A C_O center in MgSiO3 (No. 15) was studied in ML-HSE06 (remark: further charges may be stable), where its (-/0) charge transition level above the VBM equals 3.51 eV. Interstitial H in Nb3SBr7 (P3m1) was studied in ML-r²SCAN+rVV10 with HSE06 band edges (remark: further charges may be stable), where its (-/0) charge transition level above the VBM equals 1.32 eV. Within ML-DD-RSH-CAM, O on Sc's site in BaPdSc2O6 (Cmcm) (remark: further charges may be stable) is found to have a (-/0) charge transition level above the VBM of 2.43 eV. Within ML-r²SCAN+rVV10 with HSE06 band edges, a Va_B center in Si3BP5 (No. 8) (remark: further charges may be stable) is found to have a (-/0) charge transition level above the VBM of 0.53 eV. A Bi_Ba center in Ba2NdBiO6 (No. 12) was studied in ML-r²SCAN with HSE06 band edges (remark: further charges may be stable; 4f levels left out), where its (-/0) charge transition level above the VBM equals 2.63 eV. N on Ga's site in GaAl2N3 (Cm) was studied in ML-HSE06 (remark: further charges may be stable), where its (-/0) charge transition level above the VBM equals 2.72 eV. Within ML-HSE06, a Ca_In center in InAl2N3 (No. 9) (remark: further charges may be stable) is found to have a (-/0) charge transition level above the VBM of 0.76 eV. A Rh_Sn center in SnTe (No. 62) was studied in ML-DD-RSH-CAM (remark: further charges may be stable), where its (-/0) charge transition level above the VBM equals 0.19 eV. Within ML-HSE06, an In_Tl center in Tl3In5Se8 (No. 5) (remark: further charges may be stable) is found to have a (-/0) charge transition level above the VBM of 1.33 eV. Interstitial Mn in CdMnS2 (P3m1) was studied in ML-DD-RSH-CAM (remark: further charges may be stable), where its (-/0) charge transition level above the VBM equals 3.59 eV. A Rb_i center in RbBi3O2(PO4)2 (No. 1) was studied in ML-HSE06 (remark: further charges may be stable), where its (-/0) charge transition level above the VBM equals 3.70 eV. Within ML-HSE06, a N_Te center in BaCaTe4 (No. 125) (remark: further charges may be stable) is found to have a (-/0) charge transition level above the VBM of 0.03 eV. A K_Ba center in Ba8Al10O5(BO3)12 (No. 2) was studied in ML-r²SCAN with HSE06 band edges (remark: further charges may be stable), where its (-/0) charge transition level above the VBM equals 1.86 eV. A N_O center in Sr2ZnPdO5 (No. 36) was studied in ML-r²SCAN with HSE06 band edges (remark: further charges may be stable), where its (-/0) charge transition level above the VBM equals 1.78 eV. A Ba_S center in CuMg2GaS4 (No. 121) was studied in ML-HSE06 (remark: further charges may be stable), where its (-/0) charge transition level above the VBM equals 2.58 eV. A Va_Zn center in MgZnSe2 (No. 8) was studied in ML-HSE06 (remark: further charges may be stable), where its (-/0) charge transition level above the VBM equals 0.99 eV. Within ML-DD-RSH-CAM, a Cu_Ga center in CuGaO2 (No. 166) (remark: further charges may be stable) is found to have a (-/0) charge transition level above the VBM of 0.88 eV. A C_P center in Cu4SiP8 (No. 88) was studied in ML-HSE06 (remark: further charges may be stable), where its (-/0) charge transition level above the VBM equals 0.12 eV. A Ca_Cu center in CuSeO4 (No. 63) was studied in ML-DD-RSH-CAM (remark: further charges may be stable), where its (-/0) charge transition level above the VBM equals 4.00 eV. An Al_Mg center in Mg3SeS2 (No. 71) was studied in ML-r²SCAN with HSE06 band edges (remark: further charges may be stable), where its (-/0) charge transition level above the VBM equals 3.04 eV. A N_O center in La2(SeO3)3 (No. 62) was studied in ML-HSE06 (remark: further charges may be stable), where its (-/0) charge transition level above the VBM equals 1.92 eV. A Va_O center in BaW2TeO9 (No. 4) was studied in ML-DD-RSH-CAM (remark: further charges may be stable), where its (-/0) charge transition level above the VBM equals 4.85 eV. An In_Ga center in GaAs (No. 216) was studied in ML-r²SCAN with HSE06 band edges (remark: further charges may be stable), where its (-/0) charge transition level above the VBM equals 1.76 eV. A Va_Cu center in CuCd3InS5 (No. 5) was studied in ML-HSE06 (remark: further charges may be stable), where its (-/0) charge transition level above the VBM equals 0.08 eV.